Estimates for ideal, clean interfaces

At the ML-r2SCAN+rVV10 level, a film of TlBr(110) on Ca₃AsN(100) shows an interface separation energy of 1 J/m2.
According to ML-r2SCAN+rVV10, a film of ZnAl₂Se₄(100) on Sr₄As₂O(001) has an interface separation energy of 0.4 J/m2.
At the ML-r2SCAN+rVV10 level, a film of IrSi(011) on FePd(101) shows an interface separation energy of 3.1 J/m2.
According to ML-r2SCAN+rVV10, I4/mmm MoSi2(110) on Pm-3n Nb3Sn(111) has an interface separation energy of 4.1 J/m2.
At the ML-r2SCAN+rVV10 level, P42/mnm Ti2N(110) on I4/mmm Ba2ZrS4(001) (remark: this method failed a lab check: work of separation) shows an interface separation energy of 1.6 J/m2.
According to ML-r2SCAN+rVV10, a film of VRh₃(110) on Sr(0001) has an interface separation energy of 2.8 J/m2.
According to ML-r2SCAN+rVV10, a film of Mo(110) on Ir₄Si₅(100) has an interface separation energy of 3.7 J/m2.
At the ML-r2SCAN+rVV10 level, a film of NiB(010) on MnO(100) (remark: this method failed a lab check: work of separation) shows an interface separation energy of 1.3 J/m2.
According to ML-r2SCAN+rVV10, a film of Nb₂O₅(100) on Ba₂ZrO₄(110) has an interface separation energy of 1.2 J/m2.
According to ML-r2SCAN+rVV10, a film of ZrB₂(0001) on K(110) has an interface separation energy of 1.5 J/m2.
According to ML-r2SCAN+rVV10, a film of ZrMo₂(100) on NdZn(100) has an interface separation energy of 3.8 J/m2.
According to ML-r2SCAN+rVV10, a film of NbAu₂(101̄0) on ZrW₂(110) has an interface separation energy of 5.6 J/m2.